Predictions of a model fitted to DFT for materials that may not exist (not calculations):

Zr<sub>2</sub>BiIrRh<sub>2</sub>S<sub>2</sub> (R3)
functional: ML-r2SCAN
spin polarisation of the current: 16 %

a-Ge<sub>33</sub>P<sub>21</sub>Se<sub>46</sub>
functional: ML-r2SCAN+rVV10
remark: a learned potential made the glass
mean nearest-neighbour bond distance: 2.386 angstrom